Estimated by a model fitted to DFT

We ran ML-estimated r2SCAN+rVV10 on the HfO2(010) (Pbca)/rhombohedral BaTiF6(10-10) interface and found that its W_sep is 1.5 J/m2. We ran ML-estimated r2SCAN+rVV10 on the tetragonal Sn(110)/tetragonal CdSnAs2(110) interface (remark: this method failed a lab check: work of separation) and found that its W_sep is 0.92 J/m2. When Ce(001) on TaC(110) (rock salt structure) is calculated with ML-estimated r2SCAN+rVV10 (remark: this method has passed no lab check, and failed one on pairs that react), the W_sep is 4.5 J/m2. When the L21 Co2FeAl(100)/trigonal Co2AlSi2(01-11) interface is calculated with ML-estimated r2SCAN+rVV10, the W_sep is 4.01 J/m2. We ran ML-estimated r2SCAN+rVV10 on the cubic LaNi2(110)/Chevrel-phase Mo3Te4(01-12) interface and found that its W_sep is 1.82 J/m2. When the rhombohedral SrSn2As2(0001)/orthorhombic CaAg(001) interface is calculated with ML-estimated r2SCAN+rVV10, the W_sep is 1.15 J/m2. We ran ML-estimated r2SCAN+rVV10 on Ti-terminated Ti2AlC(0001) with an Y(0001) overlayer (remark: this method has passed no lab check, and failed one on pairs that react) and found that its W_sep is 3.05 J/m2. When corundum-structured In2O3(01−12) with a Pt(111) overlayer is calculated with ML-estimated r2SCAN+rVV10 (remark: this method failed a lab check: a work of adhesion's change between two substrates), the W_sep is 1.76 J/m2. When the hexagonal Nb3S4(10-10)/orthorhombic CrSBr(001) interface is calculated with ML-estimated r2SCAN+rVV10 (remark: this method failed a lab check: work of separation), the W_sep is 0.67 J/m2. We ran ML-estimated r2SCAN+rVV10 on P-3m1 SrMg2Bi2(0001) on R-3c CaCO3(0001) and found that its W_sep is 0.84 J/m2. When the hexagonal Mg(10-10)/tetragonal CuAu(110) interface is calculated with ML-estimated r2SCAN+rVV10, the W_sep is 2.56 J/m2. When the orthorhombic PdSi(011)/hexagonal YCuO2(10-10) interface is calculated with ML-estimated r2SCAN+rVV10 (remark: this method failed a lab check: work of separation), the W_sep is 1.62 J/m2. When the cubic LuRh2(111)/tetragonal V5Si3(110) interface is calculated with ML-estimated r2SCAN+rVV10, the W_sep is 5.06 J/m2. We ran ML-estimated r2SCAN+rVV10 on the tetragonal TaAs(001)/orthorhombic Bi2GeO5(100) interface (remark: this method failed a lab check: work of separation) and found that its W_sep is 3.51 J/m2. We ran ML-estimated r2SCAN+rVV10 on the CsCl-type HoHg(111)/α-Ga(100) interface and found that its W_sep is 2.19 J/m2. We ran ML-estimated r2SCAN+rVV10 on the cubic HfW2(100)/hexagonal ZnO(11-20) interface (remark: this method failed a lab check: work of separation) and found that its W_sep is 3.35 J/m2.